Estimates for ideal, clean interfaces

InSe(0001) [P$\bar{6}$m2] with a Mo$_2$C(101) [Pbcn] overlayer
functional: surrogate r²SCAN+rVV10
remark: this method failed a lab check: work of separation
ideal work of separation: 1.47 J m-2

Na(100) [Im$\bar{3}$m] with a V$_2$AlC(10$\bar{1}$0) [P6$_3$/mmc] overlayer
functional: surrogate r²SCAN+rVV10
ideal work of separation: 0.85 J m-2

P63/mmc PtSb(10-11) on Fm-3m Al(111)
functional: surrogate r²SCAN+rVV10
ideal work of separation: 2.62 J m-2

PdHg(101) [P4/mmm] with a CoSn(10$\bar{1}$0) [P6/mmm] overlayer
functional: surrogate r²SCAN+rVV10
ideal work of separation: 2.36 J m-2

BiOI(001) [P4/nmm] with a Ga$_2$AsP(100) [P$\bar{4}$m2] [zincblende (110)] overlayer
functional: surrogate r²SCAN+rVV10
ideal work of separation: 0.19 J m-2

ScSb(100) [Fm$\bar{3}$m] with a ScPt$_3$(111) [Pm$\bar{3}$m] overlayer
functional: surrogate r²SCAN+rVV10
ideal work of separation: 2.44 J m-2

FeAl$_3$Si$_2$(001) [Pbcn] with an YGe$_3$(010) [Cmcm] overlayer
functional: surrogate r²SCAN+rVV10
ideal work of separation: 2.54 J m-2

Au(110) [Fm$\bar{3}$m] with a V$_3$Sb(110) [Pm$\bar{3}$n] overlayer
functional: surrogate r²SCAN+rVV10
ideal work of separation: 4.49 J m-2

GeO$_2$(01$\bar{1}$1) [P3$_1$21] with a ScTaO$_4$(010) [P2/c] overlayer
functional: surrogate r²SCAN+rVV10
ideal work of separation: 1.19 J m-2

TiIr$_3$(100) [Pm$\bar{3}$m] with a Li(100) [Im$\bar{3}$m] overlayer
functional: surrogate r²SCAN+rVV10
ideal work of separation: 3.37 J m-2

MgGeAs$_2$(001) [I$\bar{4}$2d] with a CuRhO$_2$(10$\bar{1}$1) [R$\bar{3}$m] overlayer
functional: surrogate r²SCAN+rVV10
ideal work of separation: 2.13 J m-2

CaWO$_4$(001) [I4$_1$/a] with a Ta$_5$N$_6$(10$\bar{1}$0) [P6$_3$/mcm] overlayer
functional: surrogate r²SCAN+rVV10
remark: this method failed a lab check: work of separation
ideal work of separation: 2.06 J m-2

CuAlO$_2$(11$\bar{2}$0) [P6$_3$/mmc] with a HfZrO$_4$(10$\bar{2}$) [P2$_1$] [ferroelectric hafnia (210)] overlayer
functional: surrogate r²SCAN+rVV10
ideal work of separation: 2.02 J m-2

Ir(111)/Al$_2$SiO$_5$(001) interface
functional: surrogate r²SCAN+rVV10
remark: this method failed a lab check: a work of adhesion's change between two substrates
ideal work of separation: 1.11 J m-2

Ba$_3$In$_2$O$_6$(001) [I4/mmm] with a Ta(100) [Im$\bar{3}$m] overlayer
functional: surrogate r²SCAN+rVV10
remark: this method failed a lab check: work of separation
ideal work of separation: 2.32 J m-2

Li(110)/LaAlO$_3$(10$\bar{1}$0) interface
functional: surrogate r²SCAN+rVV10
remark: this method failed a lab check: a work of adhesion's change between two substrates
ideal work of separation: 1.22 J m-2

TaP(103) [I4$_1$md] with a MgAu(110) [Pm$\bar{3}$m] overlayer
functional: surrogate r²SCAN+rVV10
ideal work of separation: 1.65 J m-2

LaMg$_2$(110) [Fd$\bar{3}$m] with a LaGa$_2$(10$\bar{1}$2) [P6/mmm] overlayer
functional: surrogate r²SCAN+rVV10
ideal work of separation: 2.17 J m-2

VN(100) [Fm$\bar{3}$m] with a TiW(100) [Fd$\bar{3}$m] [bcc (100)] overlayer
functional: surrogate r²SCAN+rVV10
ideal work of separation: 3.46 J m-2

R-3m CuInO2(11-20) on Pm-3m KMgF3(110)
functional: surrogate r²SCAN+rVV10
ideal work of separation: 0.58 J m-2

K$_2$O(111) [Fm$\bar{3}$m] with an Ag(111) [Fm$\bar{3}$m] overlayer
functional: surrogate r²SCAN+rVV10
remark: this method failed a lab check: work of separation
ideal work of separation: 0.48 J m-2

Nb$_3$B$_2$(100) [P4/mbm] with a Pt$_3$Si(110) [C2/m] overlayer
functional: surrogate r²SCAN+rVV10
ideal work of separation: 4.41 J m-2

Cu$_3$Al(100) [Pmmn] with a Nb$_3$S$_4$(11$\bar{2}$0) [P6$_3$/m] overlayer
functional: surrogate r²SCAN+rVV10
ideal work of separation: 1.19 J m-2

SrWO$_4$(001) [I4$_1$/a] with a V$_2$MoO$_8$(010) [Cmm2] overlayer
functional: surrogate r²SCAN+rVV10
ideal work of separation: 0.77 J m-2

LiRhO$_2$(0001) [R$\bar{3}$m] with a ThGe(100) [Fm$\bar{3}$m] overlayer
functional: surrogate r²SCAN+rVV10
remark: this method failed a lab check: work of separation
ideal work of separation: 0.57 J m-2

Ge$_3$N$_4$(10$\bar{1}$0) [P31c] with a NaHF$_2$(01$\bar{1}$2) [R$\bar{3}$m] overlayer
functional: surrogate r²SCAN+rVV10
ideal work of separation: 1.1 J m-2

Pt(100) [Fm$\bar{3}$m] with an AlB$_2$(10$\bar{1}$1) [P6/mmm] overlayer
functional: surrogate r²SCAN+rVV10
ideal work of separation: 4.57 J m-2

HfSi$_2$(010) [Cmcm] with a NbSb$_2$(20$\bar{1}$) [C2/m] overlayer
functional: surrogate r²SCAN+rVV10
ideal work of separation: 2.47 J m-2

P-62m TaN(11-20) on Pnma YAlO3(001)
functional: surrogate r²SCAN+rVV10
remark: this method failed a lab check: work of separation
ideal work of separation: 1.67 J m-2

Y$_5$Ge$_3$(10$\bar{1}$0) [P6$_3$/mcm] with a Hf(0001) [P6$_3$/mmc] overlayer
functional: surrogate r²SCAN+rVV10
ideal work of separation: 3.03 J m-2

BaI$_2$(001) [Pnma] with a PrAlO$_3$(0001) [R$\bar{3}$c] overlayer
functional: surrogate r²SCAN+rVV10
ideal work of separation: 0.8 J m-2

HgCdO$_2$(010) [C2/m] with a FeSi(110) [P2$_1$3] overlayer
functional: surrogate r²SCAN+rVV10
ideal work of separation: 2.7 J m-2